Estimates, from a fitted model

# ML-estimated coefficient of thermal conductivity [W/(m K)]; ML-estimated Debye θ [K]
Tb0.98V0.02Te = 9, 178
Li7Ho13Al2H4O28 = 1.9, 413
Y0.19Zr0.81O1.926 = 2.1, 553
Cs3Bi2F6Br3 = 0.39, 151
CuCr0.8Sn1.2S4 = 1.2, 297
ZnSnAs0.93P1.07 = 3.7, 314
GeSe3Sn = 1.2, 179
Nb0.9Pb0.1 = 11, 249
Dy3Ga0.03Al0.47SiS7 = 1.1, 308
LiCa0.92Ba0.08PO4 (P31c) = 2.2, 539
Sr3.9Ba0.1Cl6O = 1.2, 249
Ca3La2F12 = 2.9, 403
CdBiSCl2 = 0.60, 180
Al4CdAs4S = 7.5, 330
NaPSe2 = 1.5, 197
Cs7In3Sb6 = 0.66, 115
Sr4SbAsO (I4mm) = 1.1, 256
YSbRu = 11, 290
Y2SiS5 = 2.0, 338
La3Ga5O12 = 4.6, 452
Ca3Ir2O7 = 4.8, 388
ZnSnP0.4As1.6 = 2.7, 290
Pt3As = 3.4, 205
FeGeSe3 = 3.3, 207